| Formula | Symmetry | Case | Functional | Remark | Result |
|---|---|---|---|---|---|
| Cs2NaAlBr6 | P-3m1 | - | ML-r2SCAN | - | high-frequency dielectric constant ε_∞ (r2SCAN) 2.89 |
| crystalline Hf3TiC4 on amorphous HfO2 with 7 O/nm² between them | - | - | ML-r2SCAN | a learned potential made the glass | unrelaxed work of separation 2.79 J/m^2 |
| monoclinic AgF6Tl3 | C2/m | - | ML-r2SCAN | - | hole effective mass m_p* 2.90 mₑ |
| monoclinic Hf4MgO | P2/m | - | ML-r2SCAN+rVV10 | - | ΔE_f -0.93 eV atom⁻¹ |
| monoclinic BiO9Ta3 | P2_1/m | - | ML-r2SCAN | - | bulk modulus 137 GPa |
| CaPd2Ag4 | I4/mmm | - | ML-HSE06 | - | estimated bandgap 0.00 eV |
| I4/mcm Ni2B(110) on P-3m1 CaMg2As2(0001) | - | - | ML-r2SCAN+rVV10 | this method failed a lab check | ideal work of separation 2.42 J/m^2 |
| monoclinic NbO13PPb4Sn2 | C2 | - | ML-r2SCANh | - | estimated bandgap 3.05 eV |
| LaRhZn11 | C2/m | - | ML-r2SCAN | - | estimated bandgap 0.00 eV |
| orthorhombic Ba3In5 | Cmcm | - | ML-PBEsol + spin-orbit coupling | - | intrinsic resistivity at 300 K 85 μΩ cm |
| tetragonal Ac2Ga2O7Sr | I4/mmm | - | ML-r2SCAN+U | - | ΔE_f -3.05 eV atom⁻¹ |
| tetragonal Bi2OY4(100) surface | I4/mmm | - | ML-r2SCAN | - | E_vac − E_F 3.05 eV |
| monolayer PbI2 on TiC(100) | - | - | ML-r2SCAN+rVV10 | - | unrelaxed work of separation W_sep 0.28 J/m^2 |
| ScBiPd3Pb | Cm | - | ML-r2SCAN | - | bulk modulus 101 GPa |
| orthorhombic AlB4C2NbSc4(100) surface | Pmma | - | an ML model of the study of adsorption in HSE06+D4 (starting from r2SCAN's structures) | - | HSE06-D4 adsorption energy of COOH -3.07 eV |
| triclinic O5SnV2 | P-1 | - | ML-r2SCAN+rVV10 | - | estimated bandgap 0.40 eV |
| amorphous Te15Si7Se78 | - | - | ML-r2SCAN+D3 | a learned potential made the glass | estimated gap without tail states 1.41 eV |
| a-Se62Ge27As11 | - | - | ML-HSE06 | a learned potential made the glass | estimated gap without tail states 2.19 eV |
| orthorhombic BaHgTe2 | Pnma | Ba vacancy, in the growth that favours it most | ML-r2SCAN+rVV10 with HSE06 band edges | further charges may be stable | defect formation energy at mid-gap 0.72 eV |
| Ta2Se/1L palladium diselenide | - | - | ML-r2SCAN+rVV10 | - | unrelaxed work of separation W_sep 0.37 J/m^2 |
| ZnCoRh2 | Cmcm | (041) surface | ML-r2SCAN | - | E_vac − E_F 4.59 eV |
| orthorhombic Au3BaGaS4 | C222_1 | - | ML-HSE06 | - | high-frequency relative permittivity 6.33 |
| hexagonal zinc (0001)/rhombohedral Ba3As2O8 (0001) | - | - | ML-r2SCAN+rVV10 | this method failed a lab check | ideal work of separation 0.41 J/m^2 |
| Cs2Rb2BaSrSb2I2 | P4/nmm | - | ML-r2SCAN | - | estimated bandgap 1.17 eV |
| orthorhombic MgP4Pd8Ti | C222_1 | - | ML-r2SCAN | - | ΔE_f -0.62 eV atom⁻¹ |
| trigonal CaMnO6Te | P312 | at 300 K | ML-r2SCAN+U | - | lattice thermal conductivity κ_pure of isotopically pure material 13.0 W/mK |
| Sr2CaRh | Pnma | (100) surface | ML-r2SCAN | - | E_vac − E_F 2.52 eV |
| Ta | P63/mmc | dilute Al solute | ML-r2SCAN | - | heat of solution with respect to the pure elemental solute -0.62 eV |
| orthorhombic AlBiLa | Pnma | one bismuth and one aluminum atom with their lattice sites swapped, charge: 0 | ML-r2SCAN | - | formation energy of a pair of neighbouring anti-site defects 1.04 eV |
| InGaIr2S6 | Cmc21 | (010) surface | ML-r2SCAN+rVV10 | - | VBM depth below vacuum 5.44 eV |
| a-Te37Se31Ga17Sb15 | - | - | ML-r2SCAN with HSE06's shift | a learned potential made the glass; this method failed a lab check | estimated band gap energy by the Tauc method 0.89 eV |
| monolayer MoTe2 on PdTe2 | - | - | ML-r2SCAN+rVV10 with HSE06 band edges | this method failed a lab check | Schottky barrier height for electrons 0.84 eV |